Rough figures, taken from calculations and perturbed at random

4H-SiC in P63mc, interstitial F and substitutional Ge on the Si site on neighbouring sites | approximate HSE06 | neutral complex dissociation energy 0.3 eV
polar orthorhombic HfO2, N_O-V_O pair | approximate HSE06 (remark: a level of N_O–v_O may be missing) | fixed-charge binding energy (q = +3) 1.05 eV
monoclinic ZrO2, complex of an interstitial F atom and Sc substituting for Zr at nearest-neighbour separation | approximate HSE06 (remark: Sc_Zr–F_i can rearrange into a lower defect; F_i can rearrange into a lower defect) | Fermi-level-dependent binding energy at mid-gap 0.14 eV
α-Al2O3, single La atom replacing Al and an interstitial Cu atom on neighbouring sites | approximate HSE06 (remark: La_Al–Cu_i(+4) may not be converged) | charge-conserving binding energy for La_Al(+1) + Cu_i(+3) → La_Al–Cu_i(+4) -0.19 eV